Machine-learning estimates, not calculations

formula  symmetry  system  method  result
baddeleyite (ZrO2)  -  Ga_Zr-W_Zr pair  estimated HSE06  energy lowering upon pairing, Ga_Zr(-1) + W_Zr(+2) → Ga_Zr–W_Zr(+1) 0.74 eV
θ-Al2O3  -  B substituting for Al paired with C at an Al site  estimated HSE06  binding energy (positive if they attract) (B_Al(0) + C_Al(+1) → B_Al–C_Al(+1)) 0.4 eV
tetragonal GeO2  -  Nb at a Ge site beside C at an O site  ML-predicted HSE06  energy lowering upon pairing, C_O(-1) + Nb_Ge(+1) → C_O–Nb_Ge(0) 0.58 eV
zinc-blende ZnTe  -  Cl on the Te site paired with Ga at a Te site  ML-predicted HSE06  binding energy evaluated at mid-gap 0.69 eV
InGaZnO4  P2/m  F on O's site next to Sc on Ga's site, an ordered alloy  ML-estimated HSE06  binding energy at E_F = the valence band's top 0.14 eV
rutile SnO2  -  one Al atom in place of a host Sn atom immediately neighbouring Zr substituting for Sn  ML-predicted HSE06  E_B (neutral) 0.21 eV
diamond  -  Ga-on-C substitution directly beside the P-on-C substitution  ML-estimated HSE06  binding energy (positive if they attract) (Ga_C(+1) + P_C(+1) → Ga_C–P_C(+2)) -0.65 eV
wurtzite GaN  P63mc  cadmium at a gallium site paired with a tantalum atom occupying a gallium site  surrogate HSE06  energy released by the reaction Cd_Ga(-1) + Ta_Ga(+1) → Cd_Ga–Ta_Ga(0) 0.69 eV
diamond-cubic Ge  Fd-3m  Bi_Ge-Te_Ge pair  ML-estimated HSE06  energy lowering upon pairing, Bi_Ge(+1) + Te_Ge(+2) + 2 e⁻ → Bi_Ge–Te_Ge(+1) 0.33 eV
polar orthorhombic HfO2  -  Lu substituting for Hf adjacent to a single Sr atom replacing Hf  ML-predicted HSE06  binding energy (positive if they attract) (between neutral defects) 0.54 eV
2H-WSe2  -  Se monovacancy and the Si-on-W substitution side by side  ML-estimated HSE06  binding energy of the pair in charge state -1 0.49 eV
zinc-blende GaAs  -  Si_Ga-Te_As complex  ML-HSE06  stabilization energy of the pair in Si_Ga(+1) + Te_As(+1) → Si_Ga–Te_As(+2) -0.51 eV